A fitted model's guesses for known or invented materials (not calculations):

ML-r2SCAN+rVV10 gives amorphous Ge₃₃Se₄₇S₂₀ (remark: a learned potential made the glass) a material density of 3.73 g/cc.

an ML model of a learned potential predicts that amorphous 80SiO₂-20CaO (mol%) has a mass density ρm of 2.44 g/cc.

ML-r2SCAN on a learned potential's paths predicts that migration of the selenium interstitial in Y₄ScSe₅ in No. 139 (path: the easiest) has an activation barrier for hopping of 0.37 eV.

ML-r2SCAN+rVV10 with HSE06 band edges predicts that the W(111)/SnSe monolayer contact (remark: this method failed a lab check) has an n-SBH of 0.72 eV.